A fitted model's guesses for known or invented materials.

| formula | functional | remark | result |
|---|---|---|---|
| Si0.9La0.1O1.95 on 4H-SiC | ML-r²SCAN with hybrid band edges | a learned potential made the glass; this method failed a lab check | Ec(Si0.9La0.1O1.95) - Ec(4H-SiC) 2.9 eV |
| bilayer TcO(OH)2 | ML-r²SCAN+rVV10 | this method failed a lab check | work of separation W_sep 0.83 J m-2 |